# Learned estimates of DFT results for real and hypothetical materials (not simulated directly)

ML-hybrid DFT (HSE06) run on SbCdTe3 in R-3 finished: predicted band gap Eg = 0.44 eV
ML-hybrid DFT (HSE06) run on orthorhombic IF2 in Pnma finished: predicted band gap Eg = 2.66 eV
ML-hybrid DFT (HSE06) run on monoclinic PbSb4Ge2S7 in Cc finished: predicted band gap Eg = 1.63 eV
ML-hybrid DFT (HSE06) run on CrRuGe6 in C2/m finished: predicted band gap Eg = 0.00 eV
ML-hybrid DFT (HSE06) run on rhombohedral La2AsP in R32 finished: predicted band gap Eg = 0.30 eV
ML-hybrid DFT (HSE06) run on GdNdO2S in P3m1 (remark: 4f levels left out) finished: predicted band gap Eg = 4.07 eV
ML-hybrid DFT (HSE06) run on monoclinic Pt2Na10O9 in Pm finished: predicted band gap Eg = 1.94 eV
ML-hybrid DFT (HSE06) run on monoclinic Sn2BeThBa2Cs4Sb6 in C2/m finished: predicted band gap Eg = 0.90 eV
ML-hybrid DFT (HSE06) run on monoclinic PuIn2Cl6 in P2_1/c finished: predicted band gap Eg = 1.46 eV
ML-hybrid DFT (HSE06) run on RbBiK2 in Pmmm finished: predicted band gap Eg = 0.53 eV
ML-GW (G0W0@r²SCAN) run on La4SiB4O14 in Pnma finished: predicted band gap Eg = 7.94 eV
an ML model of an optimally tuned hybrid with spin-orbit coupling run on monoclinic GeTi3O7 in P2_1/m finished: predicted band gap Eg = 3.29 eV